Values estimated by a neural network for real and hypothetical materials (not first-principles results):

Ga (space group Fm-3m), single indium impurity atom by ML-DFT (r2SCAN) => heat of solution from its element 0.51 eV